Machine-learning estimates, not calculations

## wurtzite ZnO, fluorine in place of one oxygen atom paired with substitutional nitrogen on the oxygen sublattice
ML-predicted HSE06 results
binding energy (positive if they attract) (Fermi level at the conduction band's bottom): 0.58 eV

## C (Fd-3m), Be_C substitution next to tellurium replacing a carbon atom
estimated HSE06 results
energy gain upon Be_C(0) + Te_C(+2) → Be_C–Te_C(+2): 4.11 eV